# A fitted model's guesses for materials that may not exist (not calculations)

ML-r²SCAN+rVV10 run on Ba7Sr2As8Pd2O8 [Cc] finished: largest principal plasma frequency = 2.49 eV
ML-r2SCAN meta-GGA run on Ba2NiSi9Ti11Zn3 [Cm, monoclinic] finished: largest principal plasma frequency = 2.35 eV